A fitted model's guesses for possibly hypothetical materials (not calculations).

Calculations on the β-Al$_{0.75}$In$_{0.5}$Ga$_{0.75}$O$_{3}$/β-(Al$_{0.75}$Ga$_{0.25}$)$_{2}$O$_{3}$ heterojunction grown on β-Al$_{0.5}$Ga$_{1.5}$O$_{3}$($\bar{2}$01) with an ML model of a dielectric-dependent hybrid + spin-orbit coupling (remark: this method failed a lab check) yield a hole barrier from the first layer into the second of 0.75 eV.

With an ML model of a dielectric-dependent hybrid + spin-orbit coupling, we obtain for CaSnO3/La0.5Y0.5Al0.75Ga0.25O3 on AgNbO3(001) (remark: this method failed a lab check) a hole barrier from the first layer into the second of -0.65 eV.

With an ML model of a dielectric-dependent hybrid + spin-orbit coupling, we obtain for the β-Al$_{0.25}$In$_{0.25}$Ga$_{1.5}$O$_{3}$/β-(Al$_{0.375}$Ga$_{0.625}$)$_{2}$O$_{3}$ heterojunction grown on β-Al$_{0.5}$Ga$_{1.5}$O$_{3}$(001) (remark: this method failed a lab check) a hole barrier from the first layer into the second of 0.10 eV.

With an ML model of a dielectric-dependent hybrid + spin-orbit coupling, we obtain for the β-AlIn$_{0.5}$Ga$_{0.5}$O$_{3}$/β-(Al$_{0.375}$Ga$_{0.625}$)$_{2}$O$_{3}$ heterojunction grown on β-Ga$_{2}$O$_{3}$(010) (remark: this method failed a lab check) a hole barrier from the first layer into the second of -0.07 eV.

With an ML model of a dielectric-dependent hybrid + spin-orbit coupling, we obtain for the AgTaO$_{3}$/Ba$_{0.5}$Ca$_{0.5}$TiO$_{3}$ heterojunction grown on PbSn$_{0.5}$Ti$_{0.5}$O$_{3}$(001) (remark: this method failed a lab check) a hole barrier from the first layer into the second of 0.31 eV.

Calculations on the KTaO$_{3}$/K$_{0.5}$Na$_{0.5}$Ta$_{0.25}$Nb$_{0.75}$O$_{3}$ heterojunction grown on Ba$_{0.5}$Ca$_{0.5}$TiO$_{3}$(001) with an ML model of a dielectric-dependent hybrid + spin-orbit coupling (remark: this method failed a lab check) yield a hole barrier from the first layer into the second of -0.18 eV.

With an ML model of a dielectric-dependent hybrid + spin-orbit coupling, we obtain for the KNbO$_{3}$/PbHfO$_{3}$ heterojunction grown on SrZrO$_{3}$(001) (remark: this method failed a lab check) a hole barrier from the first layer into the second of -0.45 eV.

Calculations on Sr0.5Pb0.5Hf0.5Ti0.5O3/CaZr0.5Ti0.5O3 on KTaO3(001) with an ML model of a dielectric-dependent hybrid + spin-orbit coupling (remark: this method failed a lab check) yield a hole barrier from the first layer into the second of 1.20 eV.

Calculations on the Ba$_{0.5}$Ca$_{0.5}$Zr$_{0.75}$Sn$_{0.25}$O$_{3}$/La$_{0.5}$Y$_{0.5}$ScO$_{3}$ heterojunction grown on KNbO$_{3}$(001) with an ML model of a dielectric-dependent hybrid + spin-orbit coupling (remark: this method failed a lab check) yield a hole barrier from the first layer into the second of -0.67 eV.

With an ML model of a dielectric-dependent hybrid + spin-orbit coupling, we obtain for NaSbO3/Sr0.5Pb0.5HfO3 on CaSnO3(001) (remark: this method failed a lab check) a hole barrier from the first layer into the second of -1.68 eV.

With an ML model of a dielectric-dependent hybrid + spin-orbit coupling, we obtain for the Ba$_{0.5}$Pb$_{0.5}$HfO$_{3}$/CaHfO$_{3}$ heterojunction grown on SrHfO$_{3}$(001) (remark: this method failed a lab check) a hole barrier from the first layer into the second of 0.79 eV.

Calculations on the KTa$_{0.25}$Nb$_{0.75}$O$_{3}$/Ba$_{0.5}$Pb$_{0.5}$SnO$_{3}$ heterojunction grown on PrAlO$_{3}$(001) with an ML model of a dielectric-dependent hybrid + spin-orbit coupling (remark: this method failed a lab check) yield a hole barrier from the first layer into the second of -0.46 eV.